Estimates, from a fitted model

For each compound: ML-estimated band-gap energy [eV]; ML-estimated volume per atom [Å³]; ML-estimated Debye temperature [kelvin]; ML-estimated shear modulus G [GPa]; ML-estimated formation enthalpy [eV/at.]
MgCd₂As₂ is 0.64 22.7 230 25 -0.38
BiSeCl is 1.5 27.4 150 13 -0.67
Zn₀.₇₁Mn₀.₂₉S is 3.4 20.5 310 27 -1.02
ZnSe₀.₁₈S₀.₈₂ is 3.3 20.2 320 32 -1.02
InBaPO is 1.6 23.7 270 31 -1.60
In₂Hg₀.₉₉Zn₀.₀₁Se₄ is 1.4 28.0 170 16 -0.54
LiAlS₂ is 4.8 19.69 420 23 -1.50
Ba2SeO is 3.2 28.5 190 22 -2.61
NaLu₃O₅ is 5.4 13.18 380 68 -3.49
MgFe(SnN₂)₂ (space group Pna2₁, no. 33) is 1.3 13.03 480 70 -0.31
TmBiP₂O₈ is 4.4 12.94 390 49 -2.65
CuBi(AsS₃)₂ is 1.2 22.0 220 17 -0.23
Cu2Sn0.2Si0.8S3 is 2.0 18.29 340 32 -0.54
ScNbMn₀.₁₆Pb₁.₈₄O₆ is 2.8 13.48 350 55 -2.52
P2PdS6 is 1.7 22.2 210 11 -0.31
Li₀.₁Zn₀.₉Ge₁.₈₆Ga₀.₁₄N₃ is 3.2 11.99 580 90 -0.39
Cu3As0.28Sb0.72S4 is 1.0 19.34 310 28 -0.27
Si0.2Sn0.8C is 1.9 14.92 490 100 0.40
Sc₂Ge₂O₇ is 5.6 12.13 560 66 -2.87
F is 6.1 15.15 160 3.5 -0.22
Pt0.9Ge0.1O is 0.9 12.15 290 61 -0.58
Ag₂B₂O₅ is 1.8 11.90 300 21 -1.50
CeBiCl₂O₂ is 2.6 19.34 260 32 -2.50
CsAlTe₂ is 2.8 40.1 110 6.2 -1.01